Calculated results with some random noise added

When the first-neighbour pair formed by the O monovacancy and an empty O lattice site in Si2N2O [Cmc21] is calculated with approximate HSE06, the thermodynamic charge transition level (-1/-2) from the valence band is 5.46 eV.
We ran approximate HSE on a pair made of a Sc dopant on a Si site and a vanadium dopant on a Si site in 4H-carborundum [P6$_3$mc] and found that its (-1/-2) defect level above the top of the valence band is 2.59 eV.